# Values estimated by a neural network for possibly hypothetical materials (not first-principles results)

We ran ML-r2SCAN+rVV10 on 1L MoSSe (S side down) on a Mo(100) electrode and found that its unrelaxed interfacial cleavage energy is 2.81 J/m².

We ran ML-r2SCAN+rVV10 on 1L antimonene on a TiSe2 electrode and found that its unrelaxed interfacial cleavage energy is 0.26 J/m².

We ran ML-r2SCAN+rVV10 on 1L SnSe2 on a Cu(100) electrode and found that its unrelaxed interfacial cleavage energy is 3.07 J/m².

When monolayer arsenene on Ru(11-20) is calculated with ML-r2SCAN+rVV10, the unrelaxed interfacial cleavage energy is 4.71 J/m².